Estimates from a network trained on simulations for real and hypothetical materials

- Tm2Mg3Sn2As2Au3 (P63/mmc): ML-r²SCAN reflectivity (633 nm) 45.5 %
- YZnO3 (Pm-3m): ML-r²SCAN+U reflectivity (633 nm) 29.5 %